Estimated by a model fitted to DFT

According to ML-predicted r2SCAN+rVV10, P63/mcm Hf5Si3(10-11) on P-3m1 MgCl2(0001) (remark: this method failed a lab check: work of separation) has a work of interfacial separation of 0.41 J/m2.

At the ML-predicted r2SCAN+rVV10 level, Cr3C(001) on a zinc(0001) substrate shows a work of interfacial separation of 3.58 J/m2.

According to ML-predicted r2SCAN+rVV10, calcium selenide (100) on a bismuth trifluoride (100) substrate has a work of interfacial separation of 0.83 J/m2.

At the ML-predicted r2SCAN+rVV10 level, Fm-3m ZrC(100) on I-42d CdSnAs2(100) (remark: this method failed a lab check: work of separation) shows a work of interfacial separation of 1.16 J/m2.

According to ML-predicted r2SCAN+rVV10, Ru4Si3(001) on a NbGa3(112) substrate has a work of interfacial separation of 3.31 J/m2.

According to ML-predicted r2SCAN+rVV10, Cr5B3(112) on a LaCuO2(01-12) substrate (remark: this method failed a lab check: work of separation) has a work of interfacial separation of 2.56 J/m2.

At the ML-predicted r2SCAN+rVV10 level, C2/m BiSe2(100) on Pnma SrZrO3(010) shows a work of interfacial separation of 0.78 J/m2.

According to ML-predicted r2SCAN+rVV10, P4/mbm V3B2(100) on C2/c Ba2ZnO3(001) (remark: this method failed a lab check: work of separation) has a work of interfacial separation of 2.25 J/m2.

At the ML-predicted r2SCAN+rVV10 level, barium peroxide (001) on a rubidium oxide (110) substrate shows a work of interfacial separation of 0.5 J/m2.

At the ML-predicted r2SCAN+rVV10 level, Pd2B(110) on a Ca3SiO(001) substrate (remark: this method failed a lab check: work of separation) shows a work of interfacial separation of 2.41 J/m2.

At the ML-predicted r2SCAN+rVV10 level, hexagonal niobium nitride (10-10) on a CuPN2(110) substrate (remark: this method failed a lab check: work of separation) shows a work of interfacial separation of 0.81 J/m2.

According to ML-predicted r2SCAN+rVV10, MgSe2(100) on a Ca4P2O(001) substrate has a work of interfacial separation of 1.67 J/m2.

At the ML-predicted r2SCAN+rVV10 level, Pm-3m SmRh(111) on Fd-3m LiGa(111) shows a work of interfacial separation of 2.13 J/m2.

At the ML-predicted r2SCAN+rVV10 level, Fm-3m PtIn2(111) on F-43m AlAs(110) (remark: this method failed a lab check: work of separation) shows a work of interfacial separation of 0.97 J/m2.

At the ML-predicted r2SCAN+rVV10 level, SrMg2Sb2(10-11) on a cubic gallium nitride (100) substrate shows a work of interfacial separation of 2.43 J/m2.

According to ML-predicted r2SCAN+rVV10, LaMg(100) on an InGaP2(112) [zincblende (110)] substrate (remark: this method failed a lab check: work of separation) has a work of interfacial separation of 2.06 J/m2.

At the ML-predicted r2SCAN+rVV10 level, P63/mmc Be(0001) on C2/m Pt3Si(10-1) shows a work of interfacial separation of 3.36 J/m2.

According to ML-predicted r2SCAN+rVV10, YRh2(111) on a gold(111) substrate has a work of interfacial separation of 3.22 J/m2.

At the ML-predicted r2SCAN+rVV10 level, iridium monosilicide (011) on a molybdenum phosphide (10-11) substrate shows a work of interfacial separation of 3.15 J/m2.

At the ML-predicted r2SCAN+rVV10 level, tetragonal molybdenum dioxide (100) on a Rb2PtS2(011) substrate (remark: this method failed a lab check: work of separation) shows a work of interfacial separation of 0.58 J/m2.

At the ML-predicted r2SCAN+rVV10 level, pentamolybdenum trisilicide (100) on a KLaTe2(10-14) substrate (remark: this method failed a lab check: work of separation) shows a work of interfacial separation of 1.53 J/m2.

At the ML-predicted r2SCAN+rVV10 level, monoclinic bismuth vanadate (010) on a barium selenide (100) substrate shows a work of interfacial separation of 0.56 J/m2.

At the ML-predicted r2SCAN+rVV10 level, P-6m2 WN(10-12) on P21/c Co2Al9(011) shows a work of interfacial separation of 4.45 J/m2.

According to ML-predicted r2SCAN+rVV10, tungsten carbide (11-20) on a SrPd2(110) substrate has a work of interfacial separation of 3.1 J/m2.

According to ML-predicted r2SCAN+rVV10, magnesium(0001)/Si-ended trivanadium silicide (111) (remark: this method has passed no lab check, and failed one on pairs that react) has a work of separation (WoS) of 2.05 J/m2.

According to ML-predicted r2SCAN+rVV10, I4/mcm CuAl2(101) on Pm-3m Pd3Sn(100) has a work of interfacial separation of 3.86 J/m2.

According to ML-predicted r2SCAN+rVV10, Nb21S8(110) on a rhodium(111) substrate has a work of interfacial separation of 5.18 J/m2.

At the ML-predicted r2SCAN+rVV10 level, scandium monogermanide (010) on a zinc chloride (100) substrate (remark: this method failed a lab check: work of separation) shows a work of interfacial separation of 1.14 J/m2.

According to ML-predicted r2SCAN+rVV10, ruthenium(10-11) on a V3Sb(110) substrate has a work of interfacial separation of 6.1 J/m2.

At the ML-predicted r2SCAN+rVV10 level, P-3m1 Ni2In3(01-11) on R-3 Ba2BiSbO6(01-12) (remark: this method failed a lab check: work of separation) shows a work of interfacial separation of 0.72 J/m2.

At the ML-predicted r2SCAN+rVV10 level, TmIn3(100) on a silicon(111) substrate (remark: this method failed a lab check: work of separation) shows a work of interfacial separation of 2.35 J/m2.

At the ML-predicted r2SCAN+rVV10 level, copper(110) on a LaMg(110) substrate shows a work of interfacial separation of 2.74 J/m2.